These calculated values have been blurred a little, so none is exact.

For a Hf-on-Al substitution neighboring a Ga-on-Al substitution in theta-Al₂O₃ (C2/m), the approximate r2SCAN metastable charge-state transition level (0/-) referenced to the VBM is 4.1 eV.
Within approximate HSE06, the metastable charge-state transition level (-/2-) referenced to the VBM for a Mg-on-Al substitution neighboring a Ge-on-Al substitution in 2H-AlN comes to 4.31 eV.
With the approximate r2SCAN functional, the metastable charge-state transition level (2-/3-) referenced to the VBM for Al on Y's site next to Ge on Y's site in cubic Y2O3 (Ia-3) (remark: some electrons of Al_Y–Ge_Y(-3) may be the host's own) works out to about 4.48 eV.
In approximate PBE0, the metastable charge-state transition level (+/0) referenced to the VBM associated with a missing Ga atom neighboring a Mg-on-Ga substitution in β-Ga₂O₃ (C2/m) (remark: Mg_Ga–v_Ga(+1) can rearrange into a lower defect; the host may rearrange around Mg_Ga–v_Ga(+1); Mg_Ga–v_Ga(0) can rearrange into a lower defect; Mg_Ga–v_Ga can rearrange into a lower defect) is 2.5 eV.
With exchange and correlation described by approximate HSE06, the metastable charge-state transition level (2-/3-) referenced to the VBM for Ge on Zr's site next to La on Zr's site in monoclinic ZrO2 (P21/c) is 3.21 eV.
[approximate r2SCAN] The metastable charge-state transition level (+/0) referenced to the VBM for a Sn-on-Ga substitution neighboring an O-on-As substitution in cubic GaAs is 0.5 eV.
Approximate HSE06 | C on O's site next to interstitial Ga in β-Ga2O3 (C2/m) | metastable charge-state transition level (4+/3+) referenced to the VBM | 1.61 eV
The value we adopt for the approximate HSE06 metastable charge-state transition level (2-/3-) referenced to the VBM of a Zn-on-Y substitution in cubic Y₂O₃ (Ia-3) (remark: some electrons of Zn_Y(-3) may be the host's own) is 5.50 eV.
